Machine-learning estimates, not calculations

Task: estimate the ML-DFT-HSE06 result for the Ba$_{Ga}$-Zr$_{Ga}$ associate in gallium mononitride (GaN) (remark: shallow levels aren't counted).
Answer: ε(2+/+) − E$_v$ 0.23 eV

Q: What does ML-DFT-HSE06 give for P on Si's site next to interstitial Fe in diamond cubic Si (Fd-3m) (remark: shallow levels aren't counted)?
A: The ε(+/0) − E$_v$ is 1.12 eV.

Task: estimate the ML-DFT-r2SCAN result for Fe migration by the interstitial mechanism in HfO2 (P21/c) (monoclinic, charge +2).
Answer: migration barrier 3.42 eV

Task: estimate the estimated DFT-HSE06 result for Cd on Zr's site next to Ta on Zr's site in monoclinic ZrO2 (P21/c).
Answer: E$_{bind}$ (energy released on pairing) for Cd$_{Zr}^{2-}$ + Ta$_{Zr}^{0}$ -> (Cd$_{Zr}$–Ta$_{Zr}$)$^{2-}$ 0.14 eV

Q: What does ML-predicted DFT-HSE06 give for the F$_{C}$-Ta$_{C}$ associate in 4H-carborundum?
A: The E$_{bind}$ (energy released on pairing) for neutral pair from neutral constituents is 2.25 eV.

Q: What does ML-predicted DFT-HSE06 give for Ge on Si's site next to Nb on Si's site in alpha-quartz SiO2 (P3221)?
A: The E$_{bind}$ (energy released on pairing) for Ge$_{Si}^{0}$ + Nb$_{Si}^{0}$ -> (Ge$_{Si}$–Nb$_{Si}$)$^{0}$ is 0.11 eV.

Task: estimate the ML-predicted DFT-HSE06 result for the Sn$_{In}$-Li$_{i}$ associate in cubic indium sesquioxide.
Answer: E$_{bind}$ (energy released on pairing) for neutral pair from neutral constituents -0.35 eV

Task: estimate the ML-DFT-HSE06 result for As on O's site next to a vacancy of O in alpha-Al2O3 (R-3c) (remark: shallow levels aren't counted).
Answer: E$_c$ − ε(-/2-) 0.27 eV

Q: What does ML-estimated DFT-HSE06 give for Ag on Hf's site next to interstitial Cr in HfZrO4 (Pc) (an ordered alloy)?
A: The E$_{bind}$ (energy released on pairing) for neutral pair from neutral constituents is 7.34 eV.